## CaNiPtAl2 (P4/nmm)
ML-DFT-r2SCAN results
states at Fermi level: 0.516 per eV per atom